Estimated by a model fitted to DFT

When Cr on C's site next to Zn on Si's site in 4H-SiC (space group P63mc) is calculated with ML-HSE06 (remark: shallow levels aren't counted), the (−2/−1) thermodynamic transition level above the valence band edge is 2.86 eV.
When a Be–N defect pair (Be_Hf–N_O) in o-hafnium(IV) oxide (space group Pca21, orthorhombic) is calculated with estimated HSE06 (remark: shallow levels aren't counted), the (−2/−1) thermodynamic transition level above the valence band edge is 2.73 eV.
We ran ML-predicted HSE06 on an Y–Ni defect pair (Y_Ga–Ni_i) in α-gallium mononitride and found that its E_bind (positive means attraction) for Y_Ga^{0} + Ni_i^{+1} ⇌ (Y_Ga–Ni_i)^{+1} is 0.2 eV.